Output of a DFT surrogate for possibly hypothetical materials

## AlO20Pb5PrTe2Ti3 (P2, #3)
ML-hybrid DFT (HSE06) results
remark: 4f levels left out
estimated Eg: 3.39 eV

## Ge channel with an amorphous Mg0.9Hf0.1O1.1 dielectric
ML-r²SCAN with hybrid band edges results
remark: a learned potential made the glass; this method failed a lab check
CBO (Mg0.9Hf0.1O1.1 minus Ge): 2.41 eV

## C19H12I2O2 (C2221)
ML-r²SCAN+rVV10 results
estimated Eg: 2.65 eV

## HfPdPr5Si3Sn2 (P-6, #174)
ML-DFT (r2SCAN) results
electron-phonon resistivity at 300 K: 110 uOhm cm

## Al2CdSe6Zn2 (P1, #1), Cd antisite on the Se site
ML-r²SCAN with HSE06 band edges results
remark: further charges may be stable
(0/−1) defect level above the top of the valence band: 2.48 eV

## Fe2IrLuO6 (R3, #146), (0001) facet
ML-DFT (r2SCAN) results
surface energy σ: 1.21 J m-2

## AlIn7P8 (F-43m, #216), P antisite on the Al site
ML-DD-RSH-CAM results
remark: further charges may be stable
(+1/0) defect level above the top of the valence band: 1.06 eV

## amorphous HfO2 with a Hf3Ru overlayer
ML-DFT (r2SCAN) results
remark: a learned potential made the glass; this method failed a lab check
WF_eff: 3.49 eV

## ZnxCd1−xSe (x = 0.5)/InxGa1−xP (x = 0.875) interface, strained to InP (001)
ML-HSE06+SOC results
remark: this method failed a lab check
conduction band offset ΔEc (positive if lower in Zn0.5Cd0.5Se): 0.04 eV

## Fm-3m LaP(100) on Pmn21 Cu3AsS4(010)
ML-r²SCAN+rVV10 with HSE06 band edges results
valence band offset ΔEv (positive if lower in Cu3AsS4): 0.49 eV

## single-layer PtSe2/ZrC(100) interface
ML-r²SCAN+rVV10 with HSE06 band edges results
remark: this method failed a lab check
Ec − EF at the interface: 0.49 eV

## CNbRu3 (P4/mmm, #123)
ML-DFT (r2SCAN) results
shear modulus G: 162 GPa

## amorphous Si52In48 oxide
ML-r²SCAN with HSE06's shift results
remark: a learned potential made the glass; this method failed a lab check
estimated E_Tauc: 3.63 eV

## interface between Ta(110) and CaTiO3(001)
ML-r²SCAN+rVV10 results
remark: this method failed a lab check
W_sep: 2.32 J m-2

## Ge2HfN8Zr3 (I222, #23)
ML-DFT (r2SCAN) results
remark: without LO-TO splitting
ω_max(Γ): 769 cm-1

## HfO4Ti (P-1, #2), Al dopant on a Ti site
ML-r²SCAN with HSE06 band edges results
remark: further charges may be stable
(0/−1) defect level above the top of the valence band: 1.13 eV